| compound | method | remark | result |
|---|---|---|---|
| BiInO<sub>3</sub>/AgNbO<sub>3</sub> heterostructure, pseudomorphic on LaScO<sub>3</sub>(001) | an ML model of a dielectric-dependent hybrid+SOC | this method failed a lab check | valence band offset ΔE<sub>v</sub> (positive if lower in AgNbO<sub>3</sub>) -0.12 eV |
| Ca<sub>0.5</sub>Pb<sub>0.5</sub>HfO<sub>3</sub>/PbSnO<sub>3</sub> heterostructure, pseudomorphic on SrZr<sub>0.75</sub>Sn<sub>0.25</sub>O<sub>3</sub>(001) | an ML model of a dielectric-dependent hybrid+SOC | this method failed a lab check | valence band offset ΔE<sub>v</sub> (positive if lower in PbSnO<sub>3</sub>) 0.42 eV |
| KNbO<sub>3</sub>/PbZrO<sub>3</sub> heterostructure, pseudomorphic on BaSn<sub>0.5</sub>Ge<sub>0.5</sub>O<sub>3</sub>(001) | an ML model of a dielectric-dependent hybrid+SOC | this method failed a lab check | valence band offset ΔE<sub>v</sub> (positive if lower in PbZrO<sub>3</sub>) -0.69 eV |
| LaAl<sub>0.75</sub>Sc<sub>0.25</sub>O<sub>3</sub>/Ca<sub>0.5</sub>Pb<sub>0.5</sub>Hf<sub>0.75</sub>Ti<sub>0.25</sub>O<sub>3</sub> heterostructure, pseudomorphic on SrTiO<sub>3</sub>(001) | an ML model of a dielectric-dependent hybrid+SOC | this method failed a lab check | valence band offset ΔE<sub>v</sub> (positive if lower in Ca<sub>0.5</sub>Pb<sub>0.5</sub>Hf<sub>0.75</sub>Ti<sub>0.25</sub>O<sub>3</sub>) -1.23 eV |